Formula  Symmetry  Case  Functional  Ionization energy [eV]
In<sub>3</sub>AsS<sub>3</sub>  R3m, No. 160  (0001) surface plane, from the bulk band edges  ML-r2SCAN  6.27
BaSc<sub>2</sub>Se<sub>4</sub>  Pmmn, No. 59  (101) surface plane, from the bulk band edges  ML-r2SCAN+rVV10  5.58
rubidium telluride (Rb<sub>2</sub>Te)  Fm-3m, No. 225  (111) surface plane, from the bulk band edges  ML-HSE06  3.74
LiBaSb  Pnma, No. 62  (001) surface plane, from the bulk band edges  ML-HSE06  2.28